Estimates for ideal, clean interfaces

Calculations on FeAs2(101) grown on BaZrN2(001) with estimated r2SCAN+rVV10 yield a work of interfacial separation of 1.01 J/m². Calculations on TaB(001) grown on Ag3Sn(021) with estimated r2SCAN+rVV10 yield a work of interfacial separation of 2.63 J/m². With estimated r2SCAN+rVV10, we obtain for Fd-3m MgAl2O4(110) on Fm-3m SrF2(110) a work of interfacial separation of 1.09 J/m². Calculations on CoF2(101) grown on Gd3GaO6(110) with estimated r2SCAN+rVV10 yield a work of interfacial separation of 1.54 J/m². With estimated r2SCAN+rVV10, we obtain for PbI2(0001) grown on ThO2(111) a work of interfacial separation of 0.29 J/m². With estimated r2SCAN+rVV10, we obtain for AlAs(110) grown on Cu3NbS4(110) a work of interfacial separation of 0.94 J/m². With estimated r2SCAN+rVV10, we obtain for Ti3Se4(10-10) grown on LiTl(110) a work of interfacial separation of 1.14 J/m². With estimated r2SCAN+rVV10, we obtain for Pt(001) on N-ended Ta2N(0001) (ε-Fe2N structure) (remark: this method has passed no lab check, and failed one on pairs that react) a work of separation (WoS) of 2.8 J/m². With estimated r2SCAN+rVV10, we obtain for Ho(10-10) grown on PbI2(0001) (remark: this method failed a lab check: work of separation) a work of interfacial separation of 1.21 J/m². With estimated r2SCAN+rVV10, we obtain for P-3m1 Ta2C(01-11) on P-3m1 Mg3Nb6O11(0001) (remark: this method failed a lab check: work of separation) a work of interfacial separation of 1.27 J/m². With estimated r2SCAN+rVV10, we obtain for TiSe(10-10) grown on Hf5Te4(110) a work of interfacial separation of 0.63 J/m². With estimated r2SCAN+rVV10, we obtain for PdSb2(111) grown on WC(10-10) a work of interfacial separation of 2.41 J/m². With estimated r2SCAN+rVV10, we obtain for V3S(110) grown on ScPdSb(100) (remark: this method failed a lab check: work of separation) a work of interfacial separation of 1.86 J/m². With estimated r2SCAN+rVV10, we obtain for ZrTe3(001) grown on TiAl3(001) a work of interfacial separation of 1.79 J/m². With estimated r2SCAN+rVV10, we obtain for hexagonal La(0001) grown on Mo(111) a work of interfacial separation of 3.15 J/m². With estimated r2SCAN+rVV10, we obtain for TaSi2(0001) grown on LaPb3(111) a work of interfacial separation of 1.9 J/m². With estimated r2SCAN+rVV10, we obtain for R-3m LiPb(10-11) on P63/mmc Ru(0001) a work of interfacial separation of 2.5 J/m². With estimated r2SCAN+rVV10, we obtain for CuPN2(100) grown on AlSb(111)B a work of interfacial separation of 2.28 J/m². With estimated r2SCAN+rVV10, we obtain for Cmcm CrB(111) on I4/mmm Mn2Au(110) a work of interfacial separation of 3.3 J/m². Calculations on Fm-3m Rh2P(110) on Pm-3n V3Si(110) with estimated r2SCAN+rVV10 yield a work of interfacial separation of 4.6 J/m². Calculations on TaIr3(100) grown on ScF3(110) with estimated r2SCAN+rVV10 (remark: this method failed a lab check: work of separation) yield a work of interfacial separation of 1.46 J/m². Calculations on Pt3Sn(111) bonded to BaO-terminated BaTiO3(001) (cubic perovskite structure) with estimated r2SCAN+rVV10 (remark: this method failed a lab check: a work of adhesion's change between two substrates) yield a work of separation (WoS) of 0.86 J/m². Calculations on Pm-3m LaMg(110) on P4/nmm LaCuOS(102) with estimated r2SCAN+rVV10 (remark: this method failed a lab check: work of separation) yield a work of interfacial separation of 1.44 J/m². With estimated r2SCAN+rVV10, we obtain for AgMg(110) bonded to NaF(001) (rock salt structure) (remark: this method failed a lab check: a work of adhesion's change between two substrates) a work of separation (WoS) of 0.42 J/m².